Task: estimate the ML-r2SCAN result for a neutral As vacancy in SbO(AsO4) (P212121) (As-rich).
Answer: formation enthalpy 9.5 eV